Crystal	Symmetry	Case	Method	Remark	Ionization potential [eV]
(11-23)-oriented LaMg3Sb3 surface	R-3	from the bulk band edges	ML-hybrid DFT (HSE06)	-	4.4
(061)-oriented LiMgBeSi2B11 surface	Cmc2_1	from the bulk band edges	ML-hybrid DFT (HSE06)	-	5.3
(100)-oriented NaNiTaO4 surface	Cmcm	from the bulk band edges	ML-hybrid DFT (HSE06)	-	6.9
Sr3SiO4F2	Pnma	(010) surface, from the bulk band edges	ML-r2SCAN+U	-	4.3
(0001)-oriented ScBiN2 surface	R-3m	from the bulk band edges	ML-DFT (r2SCAN)	-	3.3
(010)-oriented NdSb2O4Br surface	Cm	from the bulk band edges	ML-DFT (r2SCAN)	4f levels left out	5.9
(10-10)-oriented GdCuO2 surface	P6_3/mmc	from the bulk band edges	ML-hybrid DFT (HSE06)	-	5.7
(100)-oriented SbBSeS3 surface	P-1	from the bulk band edges	ML-r2SCAN+rVV10	-	5.9
(100)-oriented Cs2BaTe2 surface	Pc	from the bulk band edges	ML-r2SCAN+rVV10	-	3.4
Zn2MnTe3	Cc	(010) surface, from the bulk band edges	ML-hybrid DFT (HSE06)	-	5.9
(10-10)-oriented langasite-type calcium tantalum aluminum silicate surface	-	from the bulk band edges	ML-hybrid DFT (HSE06)	-	8.8
(150)-oriented strontium monoselenide surface	Cmcm	from the bulk band edges	ML-hybrid DFT (HSE06)	-	4.8
(20-21)-oriented YAl3C3 surface	P6_3/mmc	from the bulk band edges	ML-hybrid DFT (HSE06)	-	3.9
C14H20CoCuBi4O12	P-1	(100) surface, from the bulk band edges	ML-hybrid DFT (HSE06)	-	5.6
(110)-oriented anhydrous zinc sulfate surface	Cccm	from the bulk band edges	ML-hybrid DFT (HSE06)	-	9.6
Cd3MgO4	Pmn21	(010) surface, from the bulk band edges	ML-DFT (r2SCAN)	-	6.0
(010)-oriented Co2H7CaO8P surface	P2_1/c	from the bulk band edges	ML-hybrid DFT (HSE06)	-	6.0
(100)-oriented calcium sulphide surface	Fm-3m	from the bulk band edges	ML-hybrid DFT (HSE06)	-	5.4
CaV2O4	P21/m	(101) surface, from the bulk band edges	ML-r2SCAN+U	-	3.7
(110)-oriented Ca3CdO4 surface	Pm-3m	from the bulk band edges	ML-hybrid DFT (HSE06)	-	4.6
(100)-oriented dithallium tritelluride surface	Pbcn	from the bulk band edges	ML-DFT (r2SCAN)	-	4.5
(211)-oriented Y2Po2O7 surface	Fd-3m	from the bulk band edges	ML-hybrid DFT (HSE06)	-	5.3
(001)-oriented barium tritelluride surface	P-42_1m	from the bulk band edges	ML-r2SCAN+rVV10	-	5.8
(001)-oriented Al3Ge4As4Se10O6 surface	P-1	from the bulk band edges	ML-hybrid DFT (HSE06)	-	5.9